Estimates, from a fitted model

# ML-estimated volume per atom [Å³]; ML-estimated Young's modulus [gigapascals]; ML-estimated Debye temperature [K]
LaKNCl3O3: 20.2 27.7 223
RuLi: 13.45 127 356
Al3LiSrN4: 11.58 217 660
SrFCl0.65Br0.35: 20.2 64 286
Ba5O5P6 [No. 19]: 22.5 68 266
IrTlF6 [No. 148]: 15.46 24.7 158
Sb2Te4Cl7: 31.4 20.2 149
KLu2AsSe7: 27.1 39.3 179
Cd3Nd2GeS8: 23.1 65 255
Tb0.01Zr0.99: 23.4 98 279
BHC3NO2 [No. 2]: 11.05 28.3 352
Y0.99Eu0.01OCl: 16.64 108 373
RbErBi4Te8: 34.7 43.0 153
PtK10I3N3O21: 16.74 33.4 243
CaIr2Ge2: 17.76 160 291
Re2CuHoO9: 14.29 76 289
Ir2Ga2Ho: 17.67 114 220
CsAs3H2O9: 13.98 55 308
HgSr2B2O6 [No. 14]: 13.18 78 302
ZnAs2Cl0.06F11.94: 13.59 26.9 232
TeHf2: 23.2 115 224
Ga2GeS: 22.0 85 319
TlDyTe2: 33.7 49.6 156
CoLiK2C6N6: 16.71 30.6 281